Surrogate-model predictions

According to ML-r2SCAN+rVV10, YbIn(100) (Pm-3m) on IrGe(011) (Pnma) has a work of separation of 2.8 J/m².

According to ML-r2SCAN+rVV10, Cd(0001) (P6_3/mmc) on YIr2(111) (Fd-3m) has a work of separation of 2.41 J/m².

According to ML-r2SCAN+rVV10, VRh3(100) (Pm-3m) on MgAg(110) (Pm-3m) has a work of separation of 3.5 J/m².

According to ML-r2SCAN+rVV10, P63/mmc Ta2AlC(0001) on R-3m TlBiTe2(0001) (remark: this method failed a lab check: work of separation) has a work of separation of 1.15 J/m².

At the ML-r2SCAN+rVV10 level, Y2C3(100) (I-43d) on Cu3VSe4(100) (P-43m) (remark: this method failed a lab check: work of separation) shows a work of separation of 1.88 J/m².

At the ML-r2SCAN+rVV10 level, Fd-3m HfMo2(111) on Im-3m Li(110) shows a work of separation of 2.5 J/m².

According to ML-r2SCAN+rVV10, Pm-3m ZrRh3(111) on I41md TaP(001) has a work of separation of 5.15 J/m².

At the ML-r2SCAN+rVV10 level, GdSb(100) (Fm-3m) on In4Se3(010) (Pnnm) (remark: this method failed a lab check: work of separation) shows a work of separation of 0.43 J/m².